Estimates for ideal, clean interfaces

{"compound": "rhombohedral KHoS₂(10-14)/tetragonal PbTiO₃(210) interface", "method": "ML-predicted r²SCAN+rVV10", "work per unit area to separate the interface into two free surfaces [J/m2]": 1.36}
{"compound": "P4/mmm TiAlN2(110) [rock salt (100)] on Fm-3m Cu(110)", "method": "ML-predicted r²SCAN+rVV10", "work per unit area to separate the interface into two free surfaces [J/m2]": 1.88}
{"compound": "Fm-3m Cu(100) on R3m KNO3(11-20)", "method": "ML-predicted r²SCAN+rVV10", "remark": "this method failed a lab check: work of separation", "work per unit area to separate the interface into two free surfaces [J/m2]": 0.6}
{"compound": "hexagonal Tb(0001)/cubic TiC(100) interface", "method": "ML-predicted r²SCAN+rVV10", "work per unit area to separate the interface into two free surfaces [J/m2]": 2.81}
{"compound": "CsCl-type LiTl(111)/rhombohedral RbNdSe₂(0001) interface", "method": "ML-predicted r²SCAN+rVV10", "remark": "this method failed a lab check: work of separation", "work per unit area to separate the interface into two free surfaces [J/m2]": 0.42}
{"compound": "Fm-3m MgSe(100) on Fm-3m Li2O(111)", "method": "ML-predicted r²SCAN+rVV10", "work per unit area to separate the interface into two free surfaces [J/m2]": 0.46}
{"compound": "orthorhombic Cu₂CdGeS₄(010)/hexagonal WS₂(0001) interface", "method": "ML-predicted r²SCAN+rVV10", "work per unit area to separate the interface into two free surfaces [J/m2]": 0.24}
{"compound": "P-3m1 Ni2In3(0001) on Ibam Ti6Ge5(011)", "method": "ML-predicted r²SCAN+rVV10", "work per unit area to separate the interface into two free surfaces [J/m2]": 2.43}
{"compound": "bcc Li(100)/zircon-type GdVO₄(110) interface", "method": "ML-predicted r²SCAN+rVV10", "remark": "this method failed a lab check: work of separation", "work per unit area to separate the interface into two free surfaces [J/m2]": 1.5}
{"compound": "P63/mmc Cr2AlC(0001) on R-3m RbTmO2(10-14)", "method": "ML-predicted r²SCAN+rVV10", "remark": "this method failed a lab check: work of separation", "work per unit area to separate the interface into two free surfaces [J/m2]": 1.44}
{"compound": "fcc Co(100)/cubic CsPbF₃(100) interface", "method": "ML-predicted r²SCAN+rVV10", "remark": "this method failed a lab check: work of separation", "work per unit area to separate the interface into two free surfaces [J/m2]": 0.57}
{"compound": "hcp Lu(0001)/tetragonal CrO₂(100) interface", "method": "ML-predicted r²SCAN+rVV10", "work per unit area to separate the interface into two free surfaces [J/m2]": 4.34}